Surrogate-model predictions

According to estimated HSE, Al on Hf's site next to interstitial Hf in monoclinic HfO2 in P21/c has a binding energy (positive if they attract) (Fermi level at the conduction band's bottom) of 0.6 eV.